Machine-learning estimates, not calculations

According to estimated hybrid DFT (HSE06), Hf-site Si neighboring the F interstitial in ferroelectric orthorhombic HfO2 has a binding energy (positive if they attract) (Fermi level at the conduction band's bottom) of 0.35 eV.